Estimates from a network trained on simulations (not first-principles results)

formula & space group & case & theory & remark & (+/0) thermodynamic transition level above the valence band edge [eV] \\
\hline
Pa3Rh3Sb4 & I-43d & Te on Sb's site & ML-HSE06 & further charges may be stable & 0.69 \\
pyrochlore In₂Ge₂O₇ & - & F_O & ML-HSE06 & further charges may be stable & 3.14 \\
cubic Bi₄Au₃Sm₃ & I4̄3d, No. 220 & Pb_Bi & ML-HSE06 & further charges may be stable; 4f levels left out & 0.09 \\
tetragonal VO₅S & P4/n, No. 85 & Va_O & ML-HSE06 & further charges may be stable & 1.45 \\
monoclinic Hg₂GaCdMg₂S₆ & Pm, No. 6 & Ga_Cd & ML-r2SCAN with HSE06 band edges & further charges may be stable & 1.18 \\
orthorhombic HfO₂ & Pnma, No. 62 & F_O & ML-r2SCAN with HSE06 band edges & further charges may be stable & 4.91 \\
La2MoO6 & I41/acd & Zr on La's site & ML-r2SCAN with HSE06 band edges & further charges may be stable & 3.04 \\
monoclinic V₂PbO₆ & C2/m, No. 12 & Va_O & ML-DD-RSH-CAM & further charges may be stable & 3.32 \\
triclinic V₂Bi₄O₁₁ & P1̄, No. 2 & Cl_O & ML-r2SCAN with HSE06 band edges & further charges may be stable & 2.46 \\
monoclinic NbMg₂N₃ & C2/c, No. 15 & S_N & ML-r2SCAN with HSE06 band edges & further charges may be stable & 2.16 \\
orthorhombic ScLi₃F₆ & Pna2₁, No. 33 & Fᵢ & ML-r2SCAN with HSE06 band edges & further charges may be stable & 1.30 \\
LiNbO3 & R-3 & Co on Nb's site & ML-r2SCAN with HSE06 band edges & further charges may be stable & 1.46 \\
hexagonal GaAs & P6₃mc, No. 186 & Gaᵢ & ML-HSE06 & further charges may be stable & 1.38 \\
orthorhombic TaMg₂LaN₄ & Pmn2₁, No. 31 & v_Ta & ML-DD-RSH-CAM & further charges may be stable & 2.61 \\
FeSbSe & P21/c & Cl on Se's site & ML-r2SCAN with HSE06 band edges & further charges may be stable & 0.57 \\
rhombohedral GaCuO₂ & R3̄m, No. 166 & Sn_Ga & ML-HSE06 & further charges may be stable & 2.30 \\
tetragonal GaBa₂SbO₆ & I4/m, No. 87 & N_O & ML-HSE06 & further charges may be stable & 1.16 \\
monoclinic SnPO₃F & P2₁/c, No. 14 & Sb_Sn & ML-r2SCAN+rVV10 with HSE06 band edges & further charges may be stable & 2.94 \\
monoclinic MgLi₂GeO₄ & Pc, No. 7 & Al_Mg & ML-DD-RSH-CAM & further charges may be stable & 7.60 \\
monoclinic CuSi₂P₃ & Cc, No. 9 & As_Si & ML-r2SCAN with HSE06 band edges & further charges may be stable & 0.85 \\
enargite-type Cu₃PS₄ & - & Mg_Cu & ML-r2SCAN with HSE06 band edges & further charges may be stable & 2.00 \\
LaNbO4 & P2/c & La on Nb's site & ML-DD-RSH-CAM & further charges may be stable & 1.60 \\
rhombohedral Ge₆P & R3̄m, No. 166 & O_P & ML-r2SCAN with HSE06 band edges & further charges may be stable & 0.16 \\
hexagonal YCl₃O₁₂ & P6₃/m, No. 176 & Oᵢ & ML-r2SCAN with HSE06 band edges & further charges may be stable & 1.81 \\